## SiP4H8 (001) surface (Ccce)
ML-r²SCAN+rVV10 results
ionization potential: 5.63 eV

## Aurivillius-phase CaBi2Ta2O9 (010) surface (Cmc21)
ML-r²SCAN+rVV10 results
ionization potential: 6.88 eV